A fitted model's guesses for known or invented materials

## monoclinic O6S2Ti (P21/c)
ML-r2SCAN+U and HSE06 results
total (electronic + ionic) dielectric constant: 21.0